A fitted model's guesses (not first-principles results).

Compound & Symmetry & Functional & Result \\
\hline
zinc nitrate (Zn(NO3)2) & Pmn21, no. 31 & ML-HSE & clamped-ion dielectric permittivity ε(∞) 2.56 \\
NaRb2As3O9 & R3, no. 146 & ML-r²SCAN & r2SCAN electronic dielectric constant 2.47 \\